# Surrogate-model predictions

Sr2Ru3O9(OH) (space group P-1) by ML-r2SCAN → hole mass (along c) 6.1 m_e
CsLuP2Se7 (space group C2) by ML-r2SCAN+rVV10 → hole mass (along c) 3.1 m_e
RbCs2PO4 (space group I-42m) by ML-r2SCAN → hole mass (along c) 6.6 m_e
Lu2IClO2 (space group P21/c) by ML-r2SCAN → hole mass (along c) 4.2 m_e
Ra2Cr2Ti4O13 (space group C2/m) by ML-r2SCAN+U → hole mass (along c) 13.3 m_e
CuInGa4Se8 (space group P-42m) by ML-r2SCAN+rVV10 → hole mass (along c) 5.5 m_e
K2Al2Te3WO13 (space group P2/c) by ML-r2SCAN → hole mass (along c) 3.5 m_e
MgMn2SiO6 (space group Cmm2) by ML-r2SCAN+U → hole mass (along c) 4.5 m_e
Ca3La2Gd2O9 (space group P21/c) by ML-r2SCAN → hole mass (along c) 3.3 m_e
CsRbCa2Sb2 (space group P4mm) by ML-r2SCAN+rVV10 → hole mass (along c) 3.8 m_e
C4H11NO3S (space group P-1) by ML-r2SCAN+rVV10 → hole mass (along c) 7.9 m_e
Bi3BS6 (space group Cmc21) by ML-r2SCAN → hole mass (along c) 1.11 m_e
TlNdO3 (space group Ibca) by ML-r2SCAN → hole mass (along c) 3.0 m_e
SrSc2Te2S2 (space group Pnma) by ML-r2SCAN+rVV10 → hole mass (along c) 1.23 m_e
K4HfPtN12O36 (space group P21) by ML-r2SCAN → hole mass (along c) 23.1 m_e
BeF2 (space group Pbcn) by ML-r2SCAN+rVV10 → hole mass (along c) 6.5 m_e
Bi3PoCl7 (space group P3m1) by ML-r2SCAN+rVV10 → hole mass (along c) 5.3 m_e
KFe(PO4)F (space group Pna21) by ML-r2SCAN+U → hole mass (along c) 10.1 m_e
Rb3MgCu2F9 (space group P-62m) by ML-r2SCAN → hole mass (along c) 6.1 m_e
Sb2TeO6F2 (space group P-3) by ML-r2SCAN+rVV10 → hole mass (along c) 3.0 m_e
NaCdSbS3 (space group C2/c) by ML-r2SCAN → hole mass (along c) 0.87 m_e
Dy3MoO6(BO3) (space group P63) by ML-r2SCAN → hole mass (along c) 1.78 m_e
ilmenite-type MgMnO3 by ML-r2SCAN+U → hole mass (along c) 4.6 m_e
Gd3AgGeS7 (space group P-1) by ML-r2SCAN → hole mass (along c) 3.0 m_e